Estimates, from a fitted model

# ML-estimated C_12 [gigapascals]; ML-estimated linear thermal expansivity [10⁻⁶ K⁻¹]
MnH2 is 42.1, 19
Au6Ge6Li4Ta is 81, 17
Tl0.75Te0.25 is 28.6, 24
Ni2W3O8 is 146, 7.5
MnCu2 is 94, 19
Mg0.99Mn0.01O2H2 is 42.6, 14
Ce0.52Y0.48 is 21.5, 7.7
Ho0.1Li0.9 is 11.3, 38
Cs2KEuBr6 is 7.5, 29
Mo7.25Rh5.75 is 200, 7.7
Ca4Tl2O7 is 85, 13
Nb2ZnPb3O9 is 83, 8
SmGa5Rh is 46.1, 14
Mn0.93Fe0.07 is 68, 18
NaBrO2 is 17.8, 37